Rough figures, taken from calculations and perturbed at random

compound	symmetry	case	theory	remark	result
4H-SiC	P6₃mc, No. 186	defect pair of a carbon-on-silicon antisite defect and the silicon vacancy	approximate hybrid DFT (HSE06)	C_Si–v_Si(+1) can rearrange into a lower defect; C_Si–v_Si can rearrange into a lower defect	transition level below conduction band (+1/0) 2.5 eV
β-Ga₂O₃	-	defect pair of a nitrogen-for-oxygen substitution and a zirconium-for-gallium substitution	approximate hybrid DFT (HSE06)	-	transition level below conduction band (+1/0) 1.96 eV
HfZrO4	Pc	Ga on Hf's site, an ordered alloy	approximate hybrid DFT (HSE06)	the host may rearrange around Ga_Hf(+1)	transition level below conduction band (+1/0) 5.18 eV
InGaZnO₄	P2/m, No. 10	defect pair of a nitrogen-for-oxygen substitution and the gallium vacancy, ordered alloy phase	approximate hybrid DFT (HSE06)	the host may rearrange around N_O–v_Ga(0)	transition level below conduction band (0/-3) -0.07 eV
diamond cubic Si	-	defect pair of a monovacancy and a monovacancy	approximate hybrid DFT (HSE06)	-	transition level below conduction band (0/-1) 0.19 eV
cubic Y₂O₃	-	defect pair of a silicon-for-yttrium substitution and the oxygen vacancy	approximate hybrid DFT (HSE06)	-	transition level below conduction band (+2/+1) 1.37 eV
alpha-Al₂O₃	R-3c, No. 167	defect pair of a silicon-for-aluminum substitution and the oxygen vacancy	approximate hybrid DFT (HSE06)	Si_Al–v_O(-3) can rearrange into a lower defect; Si_Al–v_O can rearrange into a lower defect	transition level below conduction band (-2/-3) 0.24 eV
zincite (ZnO)	-	defect pair of a nitrogen-for-oxygen substitution and a sodium-for-zinc substitution	approximate hybrid DFT (HSE06)	N_O–Na_Zn(+4) may not be converged	transition level below conduction band (+4/+2) 1.66 eV
B1 MgO	-	defect pair of a boron-for-magnesium substitution and a gallium-for-magnesium substitution	approximate hybrid DFT (HSE06)	B_Mg–Ga_Mg(-2) has rearranged away from the named sites; B_Mg–Ga_Mg(-3) has rearranged away from the named sites; the host may rearrange around B_Mg–Ga_Mg(-3); some electrons of B_Mg–Ga_Mg(-3) may be the host's own	transition level below conduction band (-2/-3) -0.01 eV
rhombohedral perovskite LaAlO₃	-	defect pair of a fluorine-for-oxygen substitution and the oxygen vacancy	approximate hybrid DFT (HSE06)	-	transition level below conduction band (+2/+1) 1.9 eV
monoclinic HfO2	P21/c	interstitial H next to interstitial O	approximate hybrid DFT (HSE06)	-	transition level below conduction band (+2/+1) 5.1 eV
monoclinic ZrO₂	P2₁/c, No. 14	defect pair of a silicon-for-zirconium substitution and the oxygen self-interstitial	approximate hybrid DFT (HSE06)	the host may rearrange around Si_Zr–O_i(+2)	transition level below conduction band (+2/+1) 4.21 eV